Neural-network predictions for materials that may not exist

Task: estimate the ML-r2SCAN result for largely disordered BaW/Al2O3 (remark: a learned potential made the glass; this method failed a lab check).
Answer: effective gate work function φm,eff 3.12 eV

Q: What does ML-r2SCAN+U+rVV10 give for MgSb2I8 [C2/m]?
A: The effective mass of electrons is 0.57 mₑ.

Q: What does ML-r2SCAN give for Ba4Ce3O10 [I4/mmm]?
A: The direction-averaged coefficient of linear thermal expansion (CLTE) at 300 K is 9.8 ×10⁻⁶ K⁻¹.

Q: What does ML-HSE06+D3 give for Ag2ZnGeSe3S [Cm]?
A: The predicted energy gap is 1.10 eV.